Values estimated by a neural network for known or invented materials (not simulated directly)

We ran ML-r2SCAN on a learned potential's paths on O migration by the vacancy mechanism in BaV2O6 (Pmc21) (charge: -2, path: the easiest) and found that its migration energy is 0.43 eV. We ran ML-r2SCAN on ScCuS2 (C2/m) (calculated at 300 K) and found that its κ_lat without phonon-isotope scattering is 3.4 W m-1 K-1. When Cu3BO3 (R-3c) is calculated with ML-r2SCAN, the electronic part of the relative permittivity at the r²SCAN level is 5.49. When glassy MgGeAlOxNy (Mg:Ge:Al = 50:38:12, O:N = 72:28) is calculated with ML-r2SCAN+rVV10 (remark: a learned potential made the glass), the gravimetric density is 3.81 g/cc.